Rough figures, taken from calculations and perturbed at random.

For a system consisting of the Sn_Ga-W_In complex in InGaZnO₄ (P2/m, ordered alloy phase) (remark: Sn_Ga–W_In(+4) can rearrange into a lower defect; Sn_Ga–W_In(+4) may not be converged; Sn_Ga–W_In(+3) can rearrange into a lower defect), the approximate DFT (r2SCAN) (+4/+3) CTL above the VBM is about 0.9 eV.
For the C_O-Liᵢ complex in monoclinic HfO₂, the (0/-1) CTL above the VBM at the approximate PBE0 level of theory is about 3.13 eV.
The (+1/0) CTL above the VBM that approximate hybrid DFT (HSE06) assigns to the point defect As_C in C (Fd3̄m) is about 4.5 eV.
The approximate PBE0 functional places the (+2/+1) CTL above the VBM for the Cl_O-V_Al complex in alpha-Al₂O₃ (R3̄c) (remark: Cl_O–v_Al(+2) can rearrange into a lower defect; Cl_O–v_Al can rearrange into a lower defect) at 0.6 eV.
According to approximate hybrid DFT (HSE06), the (0/-2) CTL above the VBM for the Ba_Hf-S_O complex in m-HfO₂ equals 2.33 eV.
Based on approximate PBE0, the (+1/0) CTL above the VBM for the F_O-N_O complex in quartz (SiO₂) (P3₂21) (remark: F_O–N_O(+1) has rearranged away from the named sites; F_O–N_O(0) has rearranged away from the named sites) is estimated at 1.31 eV.
Turning to the W_Hf-V_O complex in ordered Hf₀.₅Zr₀.₅O₂ (Pc, ordered alloy phase) (remark: some electrons of W_Hf–v_O(-3) may be the host's own), the approximate DFT (r2SCAN) (-2/-3) CTL above the VBM amounts to about 4.29 eV.
The approximate hybrid DFT (HSE06) (+1/0) CTL above the VBM for the Al_Ti-V_O complex in rutile TiO₂ (remark: sensitive to the host's soft mode) is about 3.17 eV.
The approximate hybrid DFT (HSE06) (+2/+1) CTL above the VBM for the F_O-N_O complex in zircon-type ZrSiO₄ is about 1.4 eV.
Result for the Hf_Al-Si_Al complex in alpha-Al₂O₃ (R3̄c) (remark: Hf_Al–Si_Al(-4) can rearrange into a lower defect; some electrons of Hf_Al–Si_Al(-4) may be the host's own), approximate PBE0 level, (-2/-4) CTL above the VBM: about 7.77 eV.
[approximate hybrid DFT (HSE06)] The (+2/+1) CTL above the VBM for Mg on Al's site next to interstitial H in rhombohedral LaAlO3 (R-3c) is about 0.0 eV.
If you need the (0/-1) CTL above the VBM for a complex of a F-for-C substitution and a vanadium-for-Si substitution in 4H-SiC (P6₃mc), approximate hybrid DFT (HSE06) gives 2.50 eV.
At the approximate DFT (r2SCAN) level, the (+2/+1) CTL above the VBM for C on O's site next to Mg on Si's site in alpha-quartz SiO2 (P3221) (remark: C_O–Mg_Si(+2) has rearranged away from the named sites; C_O–Mg_Si(+2) may not be converged; C_O–Mg_Si(+1) may not be converged) is 2.16 eV.
Note that the approximate PBE0 (-2/-3) CTL above the VBM for the C_O-Nb_Hf complex in monoclinic HfO₂ is 6.4 eV.
The value we adopt for the approximate hybrid DFT (HSE06) (0/-2) CTL above the VBM of the Al_Zr-Fᵢ complex in monoclinic ZrO₂ (P2₁/c) (remark: Al_Zr–F_i(0) can rearrange into a lower defect; Al_Zr–F_i can rearrange into a lower defect) is 1.75 eV.
Within the approximate hybrid DFT (HSE06) approximation, the (0/-1) CTL above the VBM for the C_S-V_S complex in 2H-WS₂ takes the value about 1.13 eV.
The (0/-1) CTL above the VBM obtained with approximate hybrid DFT (HSE06) for the La_Zr-W_Hf complex in ordered Hf₀.₅Zr₀.₅O₂ (Pc, ordered alloy phase) is 3.9 eV.
